## PbZr15O32 [P1]
ML-hybrid DFT (HSE06) results
estimated Eg: 4.16 eV

## Hf13AgB2O29 [Pnnm]
ML-hybrid DFT (HSE06) results
estimated Eg: 1.42 eV

## Sr2ZnSnF8 [P2/m]
ML-hybrid DFT (HSE06) results
estimated Eg: 4.77 eV

## C19H13ClO [Pc]
ML-hybrid DFT (HSE06) results
estimated Eg: 2.97 eV

## Na3Cd2PaSe6 [C2/m]
ML-hybrid DFT (HSE06) results
estimated Eg: 2.40 eV

## Li2Ba5W3O15 [P63mc]
ML-hybrid DFT (HSE06) results
estimated Eg: 4.29 eV

## PbScAlS4 [P21]
ML-hybrid DFT (HSE06) results
estimated Eg: 2.91 eV

## CsK2CdF5 [Immm]
ML-hybrid DFT (HSE06) results
estimated Eg: 6.34 eV

## K2CdSb(SH)S3 [P-1]
ML-hybrid DFT (HSE06) results
estimated Eg: 3.60 eV

## Li3Al2AsTe2Br2 [I-4m2]
ML-DD-RSH-CAM with spin-orbit coupling results
estimated Eg: 3.28 eV

## BiGaO3 [C2/c]
ML-PBE0 results
estimated Eg: 4.60 eV

## CsMgGaTe3 [Cmcm]
ML-HSE06+D3 results
estimated Eg: 1.12 eV

## C14H26Cl8Cu2N4O2 [P-1]
ML-hybrid DFT (HSE06) results
estimated Eg: 2.83 eV

## MgMoF5 [P21/c]
ML-hybrid DFT (HSE06) results
estimated Eg: 4.01 eV

## Na3MoN3 [C2/m]
ML-QSGW results
estimated Eg: 3.72 eV

## Pb3Ru3O10 [P-6m2]
ML-hybrid DFT (HSE06) results
estimated Eg: 0.00 eV

## Li2RhUO6 [R3]
ML-hybrid DFT (HSE06) results
estimated Eg: 1.41 eV

## Y4GaSe3 [Cmmm]
ML-hybrid DFT (HSE06) results
estimated Eg: 0.00 eV

## Ba2Sn5Br2O2F10 [P-1]
ML-hybrid DFT (HSE06) results
estimated Eg: 3.76 eV

## Rb2SnBi2S6 [P-3]
ML-hybrid DFT (HSE06) results
estimated Eg: 1.98 eV

## K2Sc2ZrSe6 [C2/m]
ML-hybrid DFT (HSE06) results
estimated Eg: 1.91 eV

## CsK2LiH4 [Cmcm]
ML-hybrid DFT (HSE06) results
estimated Eg: 4.31 eV

## KCu2PS4 [P21/c]
ML-hybrid DFT (HSE06) results
estimated Eg: 2.99 eV

## Ca7As2Ge7F48 [R3]
ML-DD-RSH-CAM with spin-orbit coupling results
estimated Eg: 9.96 eV